Values estimated by a neural network.

[ML-r2SCAN+rVV10] Pnma Ni2Ge(101) on F-43m ZnSe(111)B, fit 3 (remark: this method failed a lab check): separation work = 1.46 J/m^2
[ML-r2SCAN+rVV10] PtCoO2(0001) deposited on Cr(100) (remark: this method failed a lab check): separation work = 5.69 J/m^2
[ML-r2SCAN+rVV10] P-3m1 TiSe2(0001) on Pnma Ni2Ge(100) (remark: this method failed a lab check): separation work = 1.23 J/m^2
[ML-r2SCAN+rVV10] Ni2Si(101) deposited on Fe2B(101) (remark: this method failed a lab check): separation work = 4.21 J/m^2